# Predictions of a model fitted to DFT

Task: estimate the ML-r2SCAN result for CaAl2Te (space group P4/nmm).
Answer: estimated Eg 0.0 eV